Estimated by a model fitted to DFT

P4/mmm CoPt(001) on I-4 Cu2ZnGeTe4(001) by estimated r2SCAN+rVV10 (remark: this method failed a lab check: work of separation) -> separation work 2.91 J m-2
Pcca BiGaO3(100) on I41/amd TiO2(101) by estimated r2SCAN+rVV10 -> separation work 1.15 J m-2
Mo(110) on YAlO3(100) (orthorhombic perovskite structure) by estimated r2SCAN+rVV10 (remark: this method failed a lab check: a work of adhesion's change between two substrates) -> ideal work of separation (W_sep) 1.86 J m-2
Li2Se(110) on Ca2Nb2O7(110) by estimated r2SCAN+rVV10 -> separation work 0.54 J m-2
Cu(001) on Y2SiO5(001) by estimated r2SCAN+rVV10 (remark: this method failed a lab check: a work of adhesion's change between two substrates) -> ideal work of separation (W_sep) 1.03 J m-2
SrCuAs(10-10) on Ba2In2O5(100) by estimated r2SCAN+rVV10 -> separation work 1.69 J m-2
V3Ge(110) on Nb3S4(10-10) by estimated r2SCAN+rVV10 -> separation work 3.24 J m-2
ZrRu(110) on SnSe2(0001) by estimated r2SCAN+rVV10 (remark: this method failed a lab check: work of separation) -> separation work 2.81 J m-2
Cu(001) on LaInO3(100) (orthorhombic perovskite structure) by estimated r2SCAN+rVV10 (remark: this method failed a lab check: a work of adhesion's change between two substrates) -> ideal work of separation (W_sep) 1.44 J m-2
Ni3C(10-14) on TaC(100) by estimated r2SCAN+rVV10 -> separation work 3.49 J m-2
Pm-3m ZrRh3(110) on Pm-3m Cu3Au(100) by estimated r2SCAN+rVV10 -> separation work 3.63 J m-2
P4/nmm PaAs2(001) on Fd-3m Si(100) by estimated r2SCAN+rVV10 (remark: this method failed a lab check: work of separation) -> separation work 1.76 J m-2
Sc(0001) on Zr-terminated ZrB2(0001) by estimated r2SCAN+rVV10 (remark: this method has passed no lab check, and failed one on pairs that react) -> ideal work of separation (W_sep) 3.41 J m-2
Pt2Ge3(201) on NbSe3(001) by estimated r2SCAN+rVV10 -> separation work 0.93 J m-2
Co2FeAl(110) on Ti3InN(110) by estimated r2SCAN+rVV10 -> separation work 4.54 J m-2
HfSi(001) on LaPb3(110) by estimated r2SCAN+rVV10 -> separation work 1.81 J m-2
I4/mcm Mo2B(211) on Fm-3m PbS(100) by estimated r2SCAN+rVV10 (remark: this method failed a lab check: work of separation) -> separation work 2.31 J m-2
Mg3NF3(100) on TaRuSb(100) by estimated r2SCAN+rVV10 -> separation work 1.5 J m-2
TiW(110) [bcc (110)] on MgSc2S4(110) by estimated r2SCAN+rVV10 (remark: this method failed a lab check: work of separation) -> separation work 2.06 J m-2
Ta2N(0001) on Ti3O(0001) by estimated r2SCAN+rVV10 -> separation work 7.18 J m-2
P21/m MoTe2(001) on I41/a BaMoO4(101) by estimated r2SCAN+rVV10 (remark: this method failed a lab check: work of separation) -> separation work 0.29 J m-2
MgAg(111) on WSi2(110) by estimated r2SCAN+rVV10 -> separation work 2.5 J m-2
HfSi(001) on BaTe(100) by estimated r2SCAN+rVV10 (remark: this method failed a lab check: work of separation) -> separation work 0.76 J m-2
CsHgF3(110) on Ga2Se3(010) by estimated r2SCAN+rVV10 -> separation work 0.81 J m-2
Al(111) on Ta-ended TaN(0001) (tungsten carbide structure) by estimated r2SCAN+rVV10 (remark: this method has passed no lab check, and failed one on pairs that react) -> ideal work of separation (W_sep) 4.42 J m-2
Fd-3m Ge(100) on Fm-3m ScN(100) by estimated r2SCAN+rVV10 -> separation work 0.97 J m-2
Y(0001) on VB(101) (CrB structure) by estimated r2SCAN+rVV10 (remark: this method has passed no lab check, and failed one on pairs that react) -> ideal work of separation (W_sep) 3.18 J m-2
Cu(110) on MnTe(10-12) by estimated r2SCAN+rVV10 (remark: this method failed a lab check: work of separation) -> separation work 1.47 J m-2
t-HfO2(101) on LaSeF(0001) by estimated r2SCAN+rVV10 -> separation work 1.21 J m-2
monoclinic MoO2(010) on ScSb(100) by estimated r2SCAN+rVV10 -> separation work 1.22 J m-2
P63/mmc Tl(10-10) on Fm-3m Co(100) by estimated r2SCAN+rVV10 -> separation work 2.08 J m-2
Pmmn Cu3Al(100) on I4/mcm Ni2B(101) by estimated r2SCAN+rVV10 -> separation work 3.62 J m-2